orthorhombic La7Ir2Sb2 (Imm2, No. 44) by ML-r2SCAN => E_form -0.90 eV per atom
diamond-structured C (111) with a Na (110) overlayer by ML-r2SCAN+rVV10 with HSE06 band edges => barrier height ΦBn 3.50 eV
amorphous SiO2–HfO2 dielectric stack incorporating a layer of Na–Ca–O with cation fractions of 50% Na and 50% Ca by ML-r2SCAN (remark: a learned potential made the glass; this method failed a lab check; the HfO2 is largely crystalline) => Vth shift -1.274 V
Al0.625Ga0.375As0.875Sb0.125–GaAsP (P fraction 0.1875) heterointerface, strained to GaAs (001) by ML-HSE06 with spin–orbit coupling (remark: this method failed a lab check) => conduction band step from Al0.625Ga0.375As0.875Sb0.125 to GaAs0.8125P0.1875 -0.14 eV
cubic SrPt2 (Fd-3m, No. 227) by ML-r2SCAN => electron-phonon resistivity at 300 K 26.9 μΩ·cm
orthorhombic BaHfWO6 (Pmc21, No. 26) by ML-r2SCAN => effective mass of a hole (m*h) 3.6 m0
LaMgAu2Sb2 (P-3m1) by ML-HSE06 => predicted electronic band gap 0.00 eV
tetragonal RbNbO3 (P4mm, No. 99) by ML-r2SCAN => high-frequency dielectric constant 4.16
SrHg (110) (Pm-3m) on top of WS2 (0001) (P63/mmc) by ML-r2SCAN+rVV10 (remark: this method failed a lab check) => ideal work of separation 0.72 J/m^2
SrO (100) (Fm-3m) on top of Ba2Bi2O5 (100) (P21/c) by ML-r2SCAN+rVV10 (remark: this method failed a lab check) => ideal work of separation 0.49 J/m^2
tetragonal Co5GaMg2B2 (P4/mbm, No. 127), neutral point defect V_Ga, Ga-rich by ML-r2SCAN => formation energy 2.72 eV
tetragonal Bi3O2S2I (P4mm, No. 99) by ML-r2SCAN => effective mass of a hole (m*h) 0.78 m0
tetragonal MgGa2SiAs4 (I-42m, No. 121), point defect H_i, in the growth that favours it most by ML-r2SCAN with HSE06 band edges (remark: further charges may be stable) => defect formation energy E^f for a mid-gap Fermi level 1.75 eV
cubic Sr3EuNb2O9 (Fm-3m, No. 225) by ML-HSE06 => predicted electronic band gap 0.47 eV
orthorhombic TiPdCu2 (Pmmn, No. 59) by ML-r2SCAN+rVV10 => modulus of rigidity 58 GPa
tetragonal ZnHfN2 (I41/amd, No. 141), point defect Gd_Zn, in the growth that favours it most by ML-r2SCAN with HSE06 band edges (remark: further charges may be stable) => defect formation energy E^f for a mid-gap Fermi level 0.21 eV
melt-quenched amorphous hafnium titanium niobium oxide (Hf0.89Ti0.07Nb0.04O2.02) by ML-r2SCAN with HSE06's shift (remark: a learned potential made the glass; this method failed a lab check) => predicted Tauc bandgap Eg 4.43 eV
NaSbO3–LaScO3 heterointerface, strained to LaScO3 (001) by an ML model of a dielectric-dependent hybrid with spin–orbit coupling (remark: this method failed a lab check) => conduction band step from NaSbO3 to LaScO3 3.89 eV
monolayer α-In2Se3 (tetrahedral In down) on Ir(100) by ML-r2SCAN+rVV10 with HSE06 band edges (remark: this method failed a lab check) => barrier height ΦBn 0.12 eV
melt-quenched amorphous Si0.456N0.544:H (10 at.% H, mass density 2.348 g cm⁻³) by ML-r2SCAN (remark: a learned potential made the glass) => total dielectric constant (electronic + ionic) 6.90
orthorhombic Cs2Ag2AcS4 (Pbam, No. 55), (110) facet by ML-r2SCAN => specific surface energy 0.30 J/m^2
tetragonal CaRb2GeS4 (I-42m, No. 121) by ML-r2SCAN => me* 0.68 m0
orthorhombic Mg2Pt2Al (Immm, No. 71), (103) facet by ML-r2SCAN => work function Φ 4.09 eV
tetragonal Y10Mg3Cd2Te20 (I4/mmm, No. 139), at 300 K by ML-r2SCAN+rVV10 => κL (isotopically pure) 1.82 W m-1 K-1
triclinic Ca11BeSnSi11As24 (P1, No. 1), (-221) facet by ML-r2SCAN => specific surface energy 0.63 J/m^2
orthorhombic CaSi2O5 (Pnma, No. 62) by ML-r2SCAN+rVV10 => predicted electronic band gap 5.61 eV
HfC/AlGaN2 (10-10) interface by ML-r2SCAN => interfacial energy per unit area (γ_int) 1.53 J/m^2
amorphous SiO2–HfO2 dielectric stack incorporating a layer of Ho–Al–O with cation fractions of 75% Ho and 25% Al by ML-r2SCAN (remark: a learned potential made the glass; this method failed a lab check; the HfO2 is largely crystalline) => Vth shift -0.263 V
RuO2 (100) (P42/mnm)/La2O3 (0001) (P-3m1) contact by ML-r2SCAN+rVV10 with HSE06 band edges (remark: this method failed a lab check) => barrier height ΦBn 3.37 eV
rhombohedral GeSb2Se7 (R-3m, No. 166) by ML-r2SCAN+rVV10 => ωp 1.86 eV
orthorhombic ordered MgTe0.25S0.75 (Pmn21, No. 31) by ML-r2SCAN => bulk modulus 53 GPa
melt-quenched amorphous gallium aluminum hafnium zirconium oxide (Al/(Ga+Al+Hf+Zr) = 0.29, Hf/(Ga+Al+Hf+Zr) = 0.27, Zr/(Ga+Al+Hf+Zr) = 0.12) by ML-r2SCAN+rVV10 (remark: a learned potential made the glass) => E 136 GPa